Crystal, Symmetry, System, Method, Total moment difference (final − initial) [Bohr magnetons]
Sc2GaAlTe6, "Imm2, no. 44", "neutral Al monovacancy (V_{Al}), aluminum-rich environment", ML-r2SCAN+rVV10, 0.8
CuGaTe2, I-42d, "neutral Te vacancy, Te-rich", ML-r2SCAN+rVV10, 0.0
BaNb2P2O11, "R-3m, no. 166", "neutral P monovacancy (V_{P}), phosphorus-rich environment", ML-r2SCAN meta-GGA, 1.1
CaLi2Ir9, "R-3m, no. 166", "neutral Ir monovacancy (V_{Ir}), iridium-rich environment", ML-r2SCAN meta-GGA, 0.0